Surrogate-model predictions

At the ML-estimated r2SCAN+rVV10 level, a film of tetragonal W5Si3(110) on tetragonal TaP(001) shows a work of separation of 5.25 J/m².
According to ML-estimated r2SCAN+rVV10, a film of tetragonal MoO2(001) on orthorhombic BiGaO3(100) (remark: this method failed a lab check: work of separation) has a work of separation of 1.86 J/m².
According to ML-estimated r2SCAN+rVV10, a film of cubic NbN(100) on rhombohedral In6WO12(12-3-1) (remark: this method failed a lab check: work of separation) has a work of separation of 2.16 J/m².
According to ML-estimated r2SCAN+rVV10, a film of tetragonal NbTe4(100) on tetragonal Ta4N5(100) has a work of separation of 1.42 J/m².
At the ML-estimated r2SCAN+rVV10 level, a film of cubic HfRu(111) on cubic HoMg(100) shows a work of separation of 3.73 J/m².
According to ML-estimated r2SCAN+rVV10, a film of orthorhombic BaCO3(100) on hexagonal PbI2(0001) has a work of separation of 0.23 J/m².
At the ML-estimated r2SCAN+rVV10 level, a film of hexagonal Zn(0001) on hexagonal Ru(10-10) shows a work of separation of 3.83 J/m².
At the ML-estimated r2SCAN+rVV10 level, a film of tetragonal TaP(103) on monoclinic Nb2O5(111) (remark: this method failed a lab check: work of separation) shows a work of separation of 1.22 J/m².
According to ML-estimated r2SCAN+rVV10, Im-3m Fe(110) on P-3m1 AgScSe2(10-12) (remark: this method failed a lab check: work of separation) has a work of separation of 1.86 J/m².
According to ML-estimated r2SCAN+rVV10, Pm-3m Cu3Au(111) on P63/mmc C(0001) has a work of separation of 0.43 J/m².
According to ML-estimated r2SCAN+rVV10, C2/m CoGe(110) on Fm-3m YH2(110) has a work of separation of 2.07 J/m².
According to ML-estimated r2SCAN+rVV10, a film of tetragonal FePt(001) on hexagonal BaAg5(0001) has a work of separation of 2.63 J/m².
At the ML-estimated r2SCAN+rVV10 level, a film of tetragonal MoB(001) on cubic YRh2(111) shows a work of separation of 3.62 J/m².
At the ML-estimated r2SCAN+rVV10 level, a film of tetragonal TaNi2(001) on cubic TlBr(100) (remark: this method failed a lab check: work of separation) shows a work of separation of 0.82 J/m².
According to ML-estimated r2SCAN+rVV10, P4/mmm CoPt(101) on Cmcm ZrSi2(021) has a work of separation of 3.57 J/m².
According to ML-estimated r2SCAN+rVV10, Pm-3n V3Ge(100) on Fm-3m Pt(111) has a work of separation of 4.87 J/m².